Predictions of a model fitted to DFT (not calculations)

Formula & Space group & Method & Estimated band gap Eg [eV] \\
\hline
Ca2CrTaO6 & R3 & ML-r²SCAN & 2.5 \\